Machine-learning estimates, not calculations

At the surrogate HSE06 level, a single Re atom replacing Hf next to S substituting for O in monoclinic HfO2 (remark: shallow levels aren't counted) shows a thermodynamic 0/-1 level above the valence band of 4.55 eV.